A fitted model's guesses for materials that may not exist (not simulated directly)

Compound	Symmetry	System	Method	Result
CaPbO3	R-3	(2-1-19) surface	ML-r²SCAN	adsorption energy of H by r2SCAN -1.51 eV
Zn3Au	Pm-3m	(111) surface	ML-r²SCAN	adsorption energy of CO by r2SCAN -0.30 eV
tetragonal MoBa$_3$O$_6$	I$\bar{4}$m2	(112) slab	an ML model of the study of adsorption in HSE06 (starting from r2SCAN's structures)	adsorption energy of CH3 by HSE06 0.59 eV
orthorhombic In$_{24}$GeY$_{22}$Se	Pmm2	(001) slab	ML-r²SCAN	adsorption energy of OH by r2SCAN -1.70 eV